Output of a DFT surrogate for real and hypothetical materials:

We ran ML-DFT (r2SCAN) on S5Se2TeZn8 in No. 160 and found that its predicted band gap is 1.20 eV.

When Cd/Li site exchange in BiCdLi in No. 62 (charge: 0) is calculated with ML-DFT (r2SCAN), the energy to exchange two nearby atoms is 0.57 eV.

We ran ML-r2SCAN+rVV10 with HSE06 band edges on a GaF3 (11-20)/Si (100) junction and found that its valence offset (film less substrate) is -6.20 eV.

When GeO4Ti in No. 109 is calculated with ML-DFT (r2SCAN), the electronic permittivity is 5.47.

When Ba2NaS4SiSr2 in No. 111 is calculated with ML-DFT (r2SCAN), the formation energy is -1.89 eV per atom.

We ran ML-r2SCAN with HSE06 band edges on a vacancy on the lithium sublattice (VLi) in Ge3LiP3 in No. 26 (remark: further charges may be stable) and found that its transition level above valence band (0/-1) is 0.12 eV.

When CoGaRuZn in No. 119 is calculated with ML-DFT (r2SCAN), the plasma frequency is 4.42 eV.

When LaNbO6Ti in No. 12 is calculated with ML-DFT (r2SCAN), the electron effective mass is 4.4 electron masses.

We ran ML-DFT (r2SCAN) on Ga2Ni8Si in No. 12 and found that its formation energy is -0.28 eV per atom.

When the InSe monolayer/Ti (10-10) interface is calculated with ML-r2SCAN+rVV10 with HSE06 band edges (remark: this method failed a lab check), the electron barrier is 0.93 eV.

When C8H16Br2CuHg2N8 in No. 2 is calculated with ML-r2SCAN+rVV10, the electron effective mass is 25.6 electron masses.

We ran ML-DFT (r2SCAN) on Cl6Sn2Zn in No. 15 and found that its electronic permittivity is 3.71.